{"formula": "In0.375Ga0.625As0.8125Sb0.1875/InAsP (62.5% P) heterojunction, pseudomorphic on In0.625Al0.375As0.4375P0.5625(001)", "xc": "ML-HSE06 with spin–orbit coupling", "remark": "this method failed a lab check", "electron barrier from the first layer into the second [eV]": 0.02}
{"formula": "Hg3Tl4Pb", "sg": "Im-3m", "xc": "ML-DFT-r2SCAN", "predicted band gap [eV]": 0.00}
{"formula": "MnFe6Zn6", "sg": "R-3m", "case": "(0001) surface", "xc": "an ML model of the study of adsorption in HSE06+D4 (starting from r2SCAN's structures)", "adsorption energy of O by HSE06+D4 [eV]": -0.40}
{"formula": "Cs2CaMgBi2", "sg": "P-4m2", "case": "temperature: 300", "xc": "ML-r2SCAN+rVV10", "mean lattice thermal conductivity with one isotope of each element at 300 K by the Boltzmann equation in r2SCAN [W/(m K)]": 1.23}
{"formula": "K2B2Si3O9", "sg": "P2_1/c, monoclinic", "xc": "ML-DFT-r2SCAN", "electronic permittivity": 2.45}
{"formula": "Sc5PS4", "sg": "I4/m, tetragonal", "xc": "ML-DFT-r2SCAN", "bulk modulus [GPa]": 104}
{"formula": "InAlP (50% In)/In0.125Al0.125Ga0.75P heterojunction, pseudomorphic on GaAs(001)", "xc": "ML-HSE06 with spin–orbit coupling", "remark": "this method failed a lab check", "electron barrier from the first layer into the second [eV]": -0.02}
{"formula": "a-Ti21.7Si8.9Nb2.3O67.1", "xc": "ML-r2SCAN with HSE06's shift", "remark": "a learned potential made the glass; this method failed a lab check", "predicted Tauc gap [eV]": 4.23}
{"formula": "(2 0 3) Ti2TaO3 surface", "sg": "Pnma, orthorhombic", "xc": "ML-DFT-r2SCAN", "surface energy [J/m2]": 1.42}
{"formula": "CaScAl4", "sg": "F-43m", "case": "(210) surface", "xc": "ML-DFT-r2SCAN", "surface energy [J/m2]": 1.22}
{"formula": "amorphous germanium-silicon-selenium (54 at.% Ge, 10 at.% Si and 36 at.% Se)", "xc": "ML-r2SCAN+rVV10", "remark": "a learned potential made the glass", "density [g/cm³]": 4.63}
{"formula": "Nb2WO6", "sg": "C2/m", "xc": "ML-r2SCAN+U", "shear modulus [GPa]": 91}